Machine-learning estimates, not calculations

{"formula": "orthorhombic Cr3C2(001) on orthorhombic SrRuO3(010)", "xc": "ML-estimated r2SCAN+rVV10", "work of separation (WoS) [J/m²]": 4.97}
{"formula": "cubic CoGa(111) on cubic RhSi(100)", "xc": "ML-estimated r2SCAN+rVV10", "work of separation (WoS) [J/m²]": 3.89}
{"formula": "antiperovskite Ti3InN(100) on cubic PbSe(100)", "xc": "ML-estimated r2SCAN+rVV10", "remark": "this method failed a lab check: work of separation", "work of separation (WoS) [J/m²]": 1.74}
{"formula": "Im-3m W(110) on I4/mmm TiAl3(101)", "xc": "ML-estimated r2SCAN+rVV10", "work of separation (WoS) [J/m²]": 4.22}
{"formula": "tetragonal ZnGeAs2(110) on cubic K2O(110)", "xc": "ML-estimated r2SCAN+rVV10", "work of separation (WoS) [J/m²]": 1.25}
{"formula": "chalcopyrite AgGaTe2(110) on tetragonal ZnF2(101)", "xc": "ML-estimated r2SCAN+rVV10", "work of separation (WoS) [J/m²]": 0.4}
{"formula": "rhombohedral B6As(10-11) on orthorhombic BaCu2Se2(001)", "xc": "ML-estimated r2SCAN+rVV10", "work of separation (WoS) [J/m²]": 1.98}
{"formula": "monoclinic TiO(001) on CrB-type TaB(001)", "xc": "ML-estimated r2SCAN+rVV10", "work of separation (WoS) [J/m²]": 3.04}
{"formula": "hexagonal Ti2GaC(10-10) on cubic ScPt(110)", "xc": "ML-estimated r2SCAN+rVV10", "work of separation (WoS) [J/m²]": 1.94}
{"formula": "P21/m TaSe3(10-1) on I-42d ZnCN2(110)", "xc": "ML-estimated r2SCAN+rVV10", "remark": "this method failed a lab check: work of separation", "work of separation (WoS) [J/m²]": 0.27}
{"formula": "orthorhombic Pd3B(001) on orthorhombic Ge2ON2(100)", "xc": "ML-estimated r2SCAN+rVV10", "remark": "this method failed a lab check: work of separation", "work of separation (WoS) [J/m²]": 2.34}
{"formula": "δ-NbN(100) on rhombohedral MgCN2(01-12)", "xc": "ML-estimated r2SCAN+rVV10", "remark": "this method failed a lab check: work of separation", "work of separation (WoS) [J/m²]": 1.28}
{"formula": "Pm-3m TmTl(110) on Pm-3m ThRh3(100)", "xc": "ML-estimated r2SCAN+rVV10", "work of separation (WoS) [J/m²]": 3.86}
{"formula": "hexagonal Pt2B(0001) on TiO2(101) [I4_1/amd]", "xc": "ML-estimated r2SCAN+rVV10", "remark": "this method failed a lab check: work of separation", "work of separation (WoS) [J/m²]": 1.01}
{"formula": "cubic V3Si(111) on hexagonal ZnO(0001)B", "xc": "ML-estimated r2SCAN+rVV10", "remark": "this method failed a lab check: work of separation", "work of separation (WoS) [J/m²]": 4.09}
{"formula": "Pm-3m Pd3Sn(100) on Fm-3m Co2FeAl(111)", "xc": "ML-estimated r2SCAN+rVV10", "work of separation (WoS) [J/m²]": 3.46}